Estimated by a model fitted to DFT

With ML-predicted HSE06, we obtain for a nearest-neighbor pair of Y replacing a Zr atom and W at a Zr site in baddeleyite (ZrO2) a complex binding energy, W_Zr(+2) + Y_Zr(-1) → W_Zr–Y_Zr(+1) of 0.58 eV. Calculations on F substituting for C next to substitutional O on the C sublattice in 4H-SiC (space group P63mc) with ML-HSE06 yield a complex binding energy for total charge 0 of 1.57 eV. With ML-predicted HSE06, we obtain for substitutional Y on the La site paired with Cu at an interstitial site at nearest-neighbour distance in rhombohedral LaAlO3 a binding energy associated with Y_La(0) + Cu_i(+1) → Y_La–Cu_i(+1) of 0.23 eV. With surrogate HSE06, we obtain for Y on Ga's site next to interstitial Cu in monoclinic Ga2O3 a binding energy (positive if they attract) (Fermi level at mid-gap) of 0.15 eV. With ML-estimated HSE06, we obtain for a complex of lithium on the gallium site and an extra, interstitial chromium atom in zinc-blende GaAs (space group F-43m) a defect-pair binding energy for Li_Ga(-2) + Cr_i(+1) → Li_Ga–Cr_i(-1) of 1.07 eV. Calculations on interstitial Cr adjacent to one N atom in an interstitial position in monoclinic HfO2 with ML-estimated HSE06 yield a neutral binding energy of 2.52 eV. Calculations on the first-neighbour pair formed by the Hf-on-Si substitution and substitutional P on the Ge site in zinc-blende SiGe (an ordered alloy) with ML-estimated HSE06 yield a binding energy associated with Hf_Si(0) + P_Ge(+1) → Hf_Si–P_Ge(+1) of 0.41 eV. Calculations on interstitial Ni adjacent to Be on the Zn sublattice in wurtzite ZnO with ML-HSE06 yield a neutral-state association energy of 0.41 eV. Calculations on the nearest-neighbour pair of one Ti atom in place of a host Al atom and Li occupying one Al site in alpha-Al2O3 (space group R-3c) with ML-predicted HSE06 yield a binding energy of the neutral pair of 3.75 eV. With estimated HSE06, we obtain for Nb on Al's site next to O on N's site in wurtzite AlN a binding energy for Nb_Al(0) + O_N(+1) → Nb_Al–O_N(+1) of 0.44 eV. With ML-HSE06, we obtain for a nearest-neighbor pair of a Si interstitial and Pd in place of one Si atom in silicon a binding energy (positive if they attract) (Pd_Si(0) + Si_i(+2) → Pd_Si–Si_i(+2)) of 1.8 eV. With ML-estimated HSE06, we obtain for a nearest-neighbor pair of Sc in place of one Hf atom and substitutional Cu on the Hf sublattice in HfZrO4 (space group Pc) (an ordered alloy) an equilibrium binding energy at the host's own trapped hole's level of 0.76 eV. With surrogate HSE06, we obtain for the nearest-neighbour pair of the Cl-on-O substitution and substitutional Na on the Ti site in anatase TiO2 (space group I41/amd) a binding energy in the neutral charge state of 3.5 eV. Calculations on a tin atom occupying a germanium site next to substitutional tellurium on the germanium sublattice in germanium with ML-HSE06 yield a Fermi-level-dependent binding energy at the conduction band's bottom of 0.06 eV. Calculations on the Cu_i defect immediately neighbouring one Fe atom in an interstitial position in α-quartz SiO2 with estimated HSE06 yield a pair binding energy at total charge +3 of -1.52 eV. With estimated HSE06, we obtain for a Fe_i interstitial beside carbon at an oxygen site in MgO (space group Fm-3m) an energy gain upon C_O(0) + Fe_i(+2) → C_O–Fe_i(+2) of 1.97 eV. Calculations on a single Mo atom replacing Ga and the Cu_i defect side by side in wurtzite GaN (space group P63mc) with estimated HSE06 yield a reaction energy gain for Mo_Ga(0) + Cu_i(+1) + e⁻ → Mo_Ga–Cu_i(0) of 1.01 eV. Calculations on a nearest-neighbor pair of a vacant oxygen site and substitutional lutetium on the strontium sublattice in antiferrodistortive SrTiO3 with surrogate HSE06 yield a stabilization energy of the pair in Lu_Sr(+1) + v_O(+2) → Lu_Sr–v_O(+3) of -0.13 eV. Calculations on a nearest-neighbor pair of a missing Al atom and substitutional Cu on the Al sublattice in zinc-blende AlAs (space group F-43m) with ML-predicted HSE06 yield a fixed-charge binding energy (q = 0) of 0.65 eV. Calculations on the complex formed by a vanadium interstitial defect and a substitutional P impurity in cubic diamond (carbon) with surrogate HSE06 hybrid DFT yield a binding energy (positive if they attract) (P_C(+1) + vanadium_i(+1) → P_C–vanadium_i(+2)) of -0.7 eV.